A fitted model's guesses for real and hypothetical materials (not calculations)

[ML-r2SCAN] Pm₅Pt₂Te₂ (space group Cmcm), neutral platinum vacancy, Pt-rich regime: formation energy = 3.24 eV
[ML-r2SCAN with HSE06's shift] Si₀.₆₁K₀.₂₄Ge₀.₁₅O₁.₆₄ glass (remark: a learned potential made the glass; this method failed a lab check): estimated Tauc gap = 5.62 eV
[ML-r2SCAN] Ni4Pt4Cu (space group I4/mmm): estimated band gap = 0.00 eV
[ML-r2SCAN] dimolybdenum carbide (space group P3̄1m) (remark: without LO-TO splitting): highest zone-center phonon = 677 cm⁻¹
[ML-r2SCAN+rVV10] Ta₀.₇₄Si₀.₂₂Sr₀.₀₄O₂.₃₃ glass (remark: a learned potential made the glass): density = 6.29 g/cm³
[ML-r2SCAN] Fe₀.₅₈B₀.₂₅Ta₀.₁C₀.₀₇ glass (remark: a learned potential made the glass): formation energy = 0.02 eV/atom
[ML-r2SCAN] BiMg₃Pt (space group P2₁/m): shear modulus = 17.5 GPa
[ML-r2SCAN] silver metagermanate (space group P2₁2₁2₁): static dielectric constant = 9.7
[ML-r2SCAN] BeMn₅S₆ (space group C2/m), 300 K: isotopically pure lattice thermal conductivity = 2.90 W/(m K)
[ML-r2SCAN] Bi₂O₇Si₂ (space group P2₁/c) (remark: without LO-TO splitting): highest zone-center phonon = 1072 cm⁻¹
[ML-r2SCAN] Ca₃Gd₄O₉ (space group R3): electron effective mass = 0.70 electron masses
[ML-r2SCAN] Y5Ho5ZnBiAu2 (space group R-3m): phonon-limited resistivity at 300 K = 128 μΩ cm
[ML-r2SCAN] IrNi₂PtRh₄ (space group P4/mmm), (Ir_Rh + Rh_Ir) defect complex, charge: 0: energy to exchange two nearby atoms = -0.10 eV
[ML-r2SCAN+rVV10 with HSE06 band edges] Ir(001) coating on MgWO₄(1̄11): electron barrier = 1.35 eV
[ML-r2SCAN+rVV10] amorphous Hf71Si15Sr7Pt7 oxide (remark: a learned potential made the glass): density = 7.98 g/cm³
[ML-HSE06] BN₂Sc (space group P1̄): estimated band gap = 3.12 eV